{"formula": "Gd3NbGaPt6", "sg": "P1, #1", "xc": "ML-DFT-r2SCAN", "spin polarization of the current [%]": -3}
{"formula": "Co2Rh2Nb", "sg": "C2/m, #12", "xc": "ML-DFT-r2SCAN", "spin polarization of the current [%]": 8}
{"formula": "Cu5Zn", "sg": "C2/m, #12", "xc": "ML-DFT-r2SCAN", "spin polarization of the current [%]": 25}
{"formula": "CaGa5Cu2O11", "sg": "P4/mmm, #123", "xc": "ML-r2SCAN+U", "spin polarization of the current [%]": -55}
{"formula": "Mg2MnNi3Ge4", "sg": "P-4m2", "xc": "ML-DFT-r2SCAN", "spin polarization of the current [%]": 31}
{"formula": "Hf6CoGa", "sg": "I4/mmm", "xc": "ML-DFT-r2SCAN", "spin polarization of the current [%]": 5}
{"formula": "La6Co13Sb", "sg": "I4/mcm, #140", "xc": "ML-DFT-r2SCAN", "spin polarization of the current [%]": 48}
{"formula": "Ru3Ge", "sg": "Pm-3n, #223", "xc": "ML-DFT-r2SCAN", "spin polarization of the current [%]": 7}